Estimated by a model fitted to DFT

YB4(100) (P4/mbm)/LaPb3(100) (Pm-3m)
functional: ML-r²SCAN+rVV10
work of separation: 1.84 J/m2

R-3m Pt3Te4(0001) on Pm-3m CoAl(110)
functional: ML-r²SCAN+rVV10
work of separation: 1.47 J/m2

MnTe(10-10) (P63/mmc)/Ag2ZnSiS4(010) (Pc)
functional: ML-r²SCAN+rVV10
work of separation: 0.48 J/m2

R-3c InF3(01-12) on Pnma Li3PO4(110)
functional: ML-r²SCAN+rVV10
work of separation: 1.24 J/m2

Co(100) (Fm-3m)/NbRu(110) (P4/mmm)
functional: ML-r²SCAN+rVV10
work of separation: 4.82 J/m2

Ta6S(10-1) (C2/c)/Ta2C(0001) (P-3m1)
functional: ML-r²SCAN+rVV10
work of separation: 4.42 J/m2

P213 CoSi(100) on P-3m1 Ta2C(0001)
functional: ML-r²SCAN+rVV10
work of separation: 4.78 J/m2

In(001) (I4/mmm)/Ba3P14(010) (P21/c)
functional: ML-r²SCAN+rVV10
remark: this method failed a lab check: work of separation
work of separation: 0.51 J/m2

AlTi4N3(0001) (P63/mmc)/NdCd(100) (Pm-3m)
functional: ML-r²SCAN+rVV10
work of separation: 2.96 J/m2

MgCu2(111) (Fd-3m)/AlF3(0001) (R-3c)
functional: ML-r²SCAN+rVV10
remark: this method failed a lab check: work of separation
work of separation: 1.42 J/m2

HfRu(111) (Pm-3m)/Ge(111) (Fd-3m)
functional: ML-r²SCAN+rVV10
remark: this method failed a lab check: work of separation
work of separation: 3.34 J/m2

Rb2CaH4(001) (I4/mmm)/MgV2O6(001) (C2/m)
functional: ML-r²SCAN+rVV10
work of separation: 0.76 J/m2